Estimated by a model fitted to DFT

[ML-r²SCAN+rVV10] I-4 Ni3P(110) on Fm-3m Ni(111): work of separation per unit area = 3.63 J/m²
[ML-r²SCAN+rVV10] film of TiC (100) on ErNiSb (110) (remark: this method failed a lab check: work of separation): work of separation per unit area = 1.99 J/m²
[ML-r²SCAN+rVV10] 6H SiC(0001)A on P63/m Ba4Ta2O9(0001): work of separation per unit area = 0.87 J/m²
[ML-r²SCAN+rVV10] film of Sr3P2O8 (0001) on NaCl (100): work of separation per unit area = 0.4 J/m²
[ML-r²SCAN+rVV10] film of Nb3Au (100) on K3OI (110) (remark: this method failed a lab check: work of separation): work of separation per unit area = 0.52 J/m²
[ML-r²SCAN+rVV10] P63/mmc Ti(10-11) on P63/mmc Ti2GaN(0001): work of separation per unit area = 4.55 J/m²
[ML-r²SCAN+rVV10] W (110)/RhSi (110) (remark: this method has passed no lab check, and failed one on pairs that react): interface separation energy = 4.04 J/m²
[ML-r²SCAN+rVV10] film of Ta2AlC (0001) on Ni3B (011): work of separation per unit area = 5.46 J/m²
[ML-r²SCAN+rVV10] film of InBO3 (10-14) on monoclinic HfZrO4 (001) [ferroelectric hafnia (100)]: work of separation per unit area = 1.38 J/m²
[ML-r²SCAN+rVV10] film of Zr2InN (0001) on NaNO3 (0001) (remark: this method failed a lab check: work of separation): work of separation per unit area = 4.1 J/m²
[ML-r²SCAN+rVV10] film of β-Co (110) on VB2 (10-11): work of separation per unit area = 3.78 J/m²
[ML-r²SCAN+rVV10] Fm-3m Au(111) on Pnma LaFeO3(100) (remark: this method failed a lab check: work of separation): work of separation per unit area = 0.85 J/m²
[ML-r²SCAN+rVV10] film of TiRu (111) on Na2Te (111) (remark: this method failed a lab check: work of separation): work of separation per unit area = 1.09 J/m²
[ML-r²SCAN+rVV10] P6/mmm YSi2(11-20) on P63/mmc MnSb(10-11): work of separation per unit area = 1.73 J/m²
[ML-r²SCAN+rVV10] film of NbRh3 (100) on WN (0001): work of separation per unit area = 5.97 J/m²
[ML-r²SCAN+rVV10] film of SiO2 (001) [I-42d] on Bi2MgO6 (100): work of separation per unit area = 2.19 J/m²